1. FrO₆SbW (Ima2): ML-r2SCAN + spin-orbit coupling conduction-band spin splitting 41.5 meV